Estimated by a model fitted to DFT

Task: estimate the estimated HSE06 result for interstitial Cu next to interstitial K in monoclinic HfO2.
Answer: charge-conserving binding energy for Cu_i(+3) + K_i(+1) → Cu_i–K_i(+4) -0.42 eV

Q: What does ML-estimated HSE06 give for a defect pair of substitutional Ti on the Si site and substitutional vanadium on the Si site in 4H-SiC?
A: The binding energy (positive if they attract) (Ti_Si(0) + vanadium_Si(0) → Ti_Si–vanadium_Si(0)) is 0.21 eV.